1. Zr6AgBi2 [#189], single Bi ↔ Ag site swap, charge: 0: ML-DFT (r2SCAN) swap energy ΔE_swap for two nearby atoms 0.95 eV
2. V2OF8 [P2/c], F and O on each other's sites, charge: 0: ML-DFT (r2SCAN) swap energy ΔE_swap for two nearby atoms 0.36 eV
3. La2Cu2O5 [#33], single Cu ↔ La site swap, charge: 0: ML-DFT (r2SCAN) swap energy ΔE_swap for two nearby atoms 2.43 eV
4. CaAg2Ge9 [#166], single Ca ↔ Ag site swap, charge: 0: ML-DFT (r2SCAN) swap energy ΔE_swap for two nearby atoms 1.22 eV
5. AgCd2AlTe4 [#121], single Ag ↔ Cd site swap, charge: 0: ML-r2SCAN+rVV10 swap energy ΔE_swap for two nearby atoms 0.24 eV
6. SiB2O5 [#152], single Si ↔ B site swap, charge: 0: ML-r2SCAN+U swap energy ΔE_swap for two nearby atoms 1.90 eV
7. Ga2PoSe2 [I41md], Ga and Po on each other's sites, charge: 0: ML-r2SCAN+rVV10 swap energy ΔE_swap for two nearby atoms 3.94 eV
8. Mg2GaPN4 [#31], single P ↔ Mg site swap, charge: 0: ML-r2SCAN+rVV10 swap energy ΔE_swap for two nearby atoms 2.82 eV
9. Fe3AlZn [#166], single Al ↔ Fe site swap, charge: 0: ML-DFT (r2SCAN) swap energy ΔE_swap for two nearby atoms 0.43 eV
10. AuGa [P63/mmc], Au and Ga on each other's sites, charge: 0: ML-DFT (r2SCAN) swap energy ΔE_swap for two nearby atoms 0.89 eV
11. BaGa3Sn [I4mm], Ga and Sn on each other's sites, charge: 0: ML-DFT (r2SCAN) swap energy ΔE_swap for two nearby atoms 0.14 eV
12. SrSiO3 [#14], single Si ↔ Sr site swap, charge: 0: ML-DFT (r2SCAN) swap energy ΔE_swap for two nearby atoms 6.27 eV
13. La3NbO7 [Cmcm], La and Nb on each other's sites, charge: 0: ML-DFT (r2SCAN) swap energy ΔE_swap for two nearby atoms 1.97 eV
14. Y2RuS4 [#14], single Y ↔ Ru site swap, charge: 0: ML-DFT (r2SCAN) swap energy ΔE_swap for two nearby atoms 3.02 eV
15. ordered Zr0.5Ti1.5CSb [#156], single Zr ↔ Ti site swap, charge: 0: ML-DFT (r2SCAN) swap energy ΔE_swap for two nearby atoms -0.02 eV
16. TaSc9Al2 [P4/mmm], Al and Ta on each other's sites, charge: 0: ML-DFT (r2SCAN) swap energy ΔE_swap for two nearby atoms 0.00 eV
17. BaAl(BO3)Cl2 [P-62c], Al and B on each other's sites, charge: 0: ML-DFT (r2SCAN) swap energy ΔE_swap for two nearby atoms 2.60 eV
18. Y4Ru3Ni [#123], single Ni ↔ Ru site swap, charge: 0: ML-DFT (r2SCAN) swap energy ΔE_swap for two nearby atoms -0.19 eV
19. Zr6U6Al4Fe9Si9 [#194], single Zr ↔ Si site swap, charge: 0: ML-DFT (r2SCAN) swap energy ΔE_swap for two nearby atoms 1.82 eV
20. CoNiSi [Pnma], Co and Ni on each other's sites, charge: 0: ML-DFT (r2SCAN) swap energy ΔE_swap for two nearby atoms 0.02 eV
21. Zr3Si [#62], single Zr ↔ Si site swap, charge: 0: ML-DFT (r2SCAN) swap energy ΔE_swap for two nearby atoms 3.07 eV
22. Rb3IrO5 [#63], single Ir ↔ Rb site swap, charge: 0: ML-DFT (r2SCAN) swap energy ΔE_swap for two nearby atoms 4.02 eV
23. LaAg6In6 [#71], single La ↔ In site swap, charge: 0: ML-DFT (r2SCAN) swap energy ΔE_swap for two nearby atoms 1.45 eV
24. Ga2SiO5 [#62], single Ga ↔ Si site swap, charge: 0: ML-DFT (r2SCAN) swap energy ΔE_swap for two nearby atoms 1.56 eV
25. ordered Hf0.5Ti0.5O2 [#88], single Hf ↔ Ti site swap, charge: 0: ML-DFT (r2SCAN) swap energy ΔE_swap for two nearby atoms 0.94 eV
26. KSi3As2P [P-4c2], Si and As on each other's sites, charge: 0: ML-r2SCAN+rVV10 swap energy ΔE_swap for two nearby atoms 1.39 eV
27. SrSnS2 [#14], single Sr ↔ Sn site swap, charge: 0: ML-r2SCAN+rVV10 swap energy ΔE_swap for two nearby atoms 0.85 eV
28. Ca6Pt5Au [Immm], Au and Ca on each other's sites, charge: 0: ML-DFT (r2SCAN) swap energy ΔE_swap for two nearby atoms 1.92 eV
29. NiRuIr [#44], single Ru ↔ Ir site swap, charge: 0: ML-DFT (r2SCAN) swap energy ΔE_swap for two nearby atoms -0.17 eV
30. HgMnS2 [#26], single Hg ↔ Mn site swap, charge: 0: ML-DFT (r2SCAN) swap energy ΔE_swap for two nearby atoms 0.19 eV
31. SrGa4O7 [#15], single Sr ↔ Ga site swap, charge: 0: ML-DFT (r2SCAN) swap energy ΔE_swap for two nearby atoms 3.41 eV
32. Y4ZnSiAg2Te2 [#59], single Zn ↔ Ag site swap, charge: 0: ML-DFT (r2SCAN) swap energy ΔE_swap for two nearby atoms 0.20 eV